Crystal & Space group & System & Theory & Result \\
\hline
Sr2BiAlS5 (strontium bismuth aluminum sulfide) & Cmc2_1, orthorhombic & - & ML-DFT-r2SCAN & largest shear thickness coupling k2 1.6 % \\
Al12Ca5C15 (aluminum calcium carbide) & P-62m, hexagonal & - & ML-DFT-r2SCAN & sunlight absorbed by an opaque piece 65.5 % \\
Ca12VCr2O18 (calcium vanadium chromium oxide) & P4/nmm, tetragonal & - & ML-r²SCAN+U & lead of parallel spins over the best other order -3 meV per magnetic atom \\
CsTaH2SO3 & Pnma & - & ML-DFT-r2SCAN & gap slope with pressure -11 meV/GPa \\
SrTi5O11 (strontium titanium oxide) & Pnma, orthorhombic & - & ML-DFT-r2SCAN & vibrational free energy (1000 K) -195 meV/atom \\
RbLuS2 (rubidium lutetium sulfide) & R-3m, rhombohedral & - & ML-r²SCAN+rVV10 & vibrational free energy (298 K) -28 meV/atom \\
IrSc4S8 (iridium scandium sulfide) & P6_3/mmc, hexagonal & - & ML-DFT-r2SCAN & permittivity at 633 nm (ε1) 9.4 \\
Sc2OS2 & P21/c & - & ML-r²SCAN + SOC & valence spin splitting 0.00 meV \\
Ce2ScPt4P3 (cerium scandium platinum phosphide) & P-4m2, tetragonal & - & ML-DFT-r2SCAN & bulk over shear modulus 3.21 \\
Sn2ZrP (tin zirconium phosphide) & I-42d, tetragonal & - & ML-DFT-r2SCAN & Young's modulus 87 GPa \\
yttrium oxyselenide & P6_3/mmc, hexagonal & - & ML-r²SCAN shifted to the HSE06 gap + SOC & direct absorption at 589 nm 0.0 per μm \\
La3AsO7 & P4/mmm, tetragonal & - & ML-r²SCAN shifted to the HSE06 gap & refractive index at 589 nm 2.04 \\
BaPdO(RuO4) & C2/c & - & ML-DFT-r2SCAN & largest spin moment within a sphere 0.94 μB \\
Co2WSe3S & Cm, monoclinic & at 300 K & ML-DFT-r2SCAN & median speed (heat carriers) 2.07 km/s \\
Pt-In-Sn compound Pt4InSn & P4/mmm, tetragonal & - & ML-DFT-r2SCAN & resistivity times mean free path 11.7 ×10⁻¹⁶ Ω m² \\
Ga7GeSb7Te15 & R-3m, rhombohedral & - & ML-r²SCAN+rVV10 & mean interband ε2 from 800 to 2500 nm 49.0 \\